- potassium hexafluorostannate(IV) (K₂SnF₆) (P3̄m1, No. 164), sulfur atom occupying a fluorine lattice site (SF): ML-hybrid DFT (HSE06) (remark: further charges may be stable) (−/0) level relative to the valence band maximum 5.35 eV
- calcium metaniobate (CaNb₂O₆) (C2/c, No. 15), niobium vacancy (VNb): ML-hybrid DFT (HSE06) (remark: further charges may be stable) (−/0) level relative to the valence band maximum 1.99 eV